Predictions of a model fitted to DFT for materials that may not exist (not simulated directly)

KMg2(SO3)Cl3 (space group Cmc21, orthorhombic) / ML-r2SCAN and r2SCAN+rVV10 / optical birefringence 0.047
Hf2ZrGeS8 (space group I-42m, tetragonal) / ML-PBE0, of the electrons alone, at long wavelengths / optical birefringence 0.156